1. Nb2CS2/single-layer MoSSe (S side down) contact: ML-r2SCAN+rVV10 with HSE06 band edges (remark: this method failed a lab check) electron barrier 1.20 eV
2. VSe2/single-layer SnO contact: ML-r2SCAN+rVV10 with HSE06 band edges (remark: this method failed a lab check) electron barrier 2.77 eV
3. Tl(10-10)/single-layer ZrS3 contact: ML-r2SCAN+rVV10 with HSE06 band edges (remark: this method failed a lab check) electron barrier 0.05 eV
4. WSi2(110)/single-layer BiOI contact: ML-r2SCAN+rVV10 with HSE06 band edges (remark: this method failed a lab check) electron barrier -0.58 eV
5. VSe2/single-layer TiS3 contact: ML-r2SCAN+rVV10 with HSE06 band edges (remark: this method failed a lab check) electron barrier 0.55 eV
6. PdTe2/single-layer PdS2 contact: ML-r2SCAN+rVV10 with HSE06 band edges (remark: this method failed a lab check) electron barrier 0.73 eV
7. Y(10-10)/single-layer PtSe2 contact: ML-r2SCAN+rVV10 with HSE06 band edges (remark: this method failed a lab check) electron barrier 1.47 eV
8. Zr(10-10)/single-layer MoTe2 contact: ML-r2SCAN+rVV10 with HSE06 band edges (remark: this method failed a lab check) electron barrier 0.71 eV
9. monolayer h-BN on Tl(0001): ML-r2SCAN+rVV10 with HSE06 band edges (remark: this method failed a lab check) electron barrier 2.17 eV
10. IrO2(110)/single-layer ZrS3 contact: ML-r2SCAN+rVV10 with HSE06 band edges (remark: this method failed a lab check) electron barrier 0.75 eV
11. HfSiS/single-layer SnS2 contact: ML-r2SCAN+rVV10 with HSE06 band edges (remark: this method failed a lab check) electron barrier 0.25 eV
12. monolayer WSSe (S side down) on Cu(111): ML-r2SCAN+rVV10 with HSE06 band edges (remark: this method failed a lab check) electron barrier 0.43 eV